Calculated results with some random noise added

monoclinic HfO2, substitutional Mg on the Hf site and the Ta-on-Hf substitution on neighbouring sites by approximate HSE06 -> stabilization energy of the pair in Mg_Hf(-2) + Ta_Hf(0) → Mg_Hf–Ta_Hf(-2) 0.37 eV
zinc-blende GaAs, H atom at an interstitial site beside a vacant As site by approximate HSE06 (remark: v_As–H_i can rearrange into a lower defect) -> thermodynamic +2/0 level above the valence band 0.98 eV
HfZrO4, Cr(i) in charge state +3, ordered ferroelectric, unpaired electrons: 3 by approximate HSE06 -> hopping barrier for long-range diffusion (along [1 0 0]) 3.58 eV
3C-SiC (space group F-43m), B on C's site next to B on Si's site by approximate HSE06 -> stabilization energy of the pair in B_C(0) + B_Si(-1) → B_C–B_Si(-1) 1.03 eV
wurtzite AlN (space group P63mc), B_Al-Ca_Al pair by approximate HSE06 -> +1/0 thermodynamic level (from VBM) 0.35 eV
argutite (GeO2), Ge vacancy beside F on the O site by approximate HSE06 (remark: the host may rearrange around F_O–v_Ge(0); F_O–v_Ge can rearrange into a lower defect) -> thermodynamic 0/-2 level above the valence band 1.62 eV
α-Al2O3, Zn at a site normally held by Al with Zn at a site normally held by Al as its nearest neighbour by approximate HSE06 -> transition level for +1/0 relative to the VBM 0.45 eV
Si-I, complex of a platinum atom occupying a silicon site and a Li_i interstitial by approximate HSE06 (remark: at or just beyond a band edge in HSE06) -> ε(+2/+1) referenced to the valence band edge 0.22 eV
ZrO2 (space group P21/c), nitrogen migration by the vacancy mechanism, monoclinic, on O's site, paired with a vacancy of O, charge +1 by approximate HSE06 -> migration barrier (within the (1 0 0) plane) 1.96 eV
wurtzite GaN, mobile interstitial Sb, q = -1 by approximate r2SCAN (remark: In r2SCAN a form with the displaced host atom further from the guest, or the host further rearranged, lies up to 0.3 eV below the lowest compact form) -> diffusion barrier (within the (0 0 1) plane) 2.32 eV
alpha-quartz SiO2, Mg substituting for Si next to Mg at a Si site by approximate HSE06 (remark: Mg_Si–Mg_Si can rearrange into a lower defect; the host may rearrange around Mg_Si(0)) -> binding energy with pair and constituents neutral 4.56 eV
rutile TiO2, C(O) diffusing via V(O) with charge 0 by approximate r2SCAN (remark: The test that the top is a first-order saddle didn't settle) -> activation energy for migration (in all three dimensions) 1.58 eV